Surrogate-model predictions

Task: estimate the ML-r2SCAN+rVV10 result for TaTe2(20-1) deposited on ZrRu(110).
Answer: W_sep 1.8 J/m^2